Learned estimates of DFT results for known or invented materials

At the ML-r²SCAN level, Ca₂CuPt₅ in Cmcm, no. 63 shows an ε_2^inter(3 eV) of 12.4.
At the ML-r2SCAN+rVV10 level, CaCuAl₄ in Cmcm, no. 63 shows an ε_2^inter(3 eV) of 17.0.